Neural-network predictions for known or invented materials (not simulated directly)

Calculations on BaSrSe2S2O14 (space group P4/nmm) with ML-r2SCAN yield a low-frequency dielectric constant of 7.2.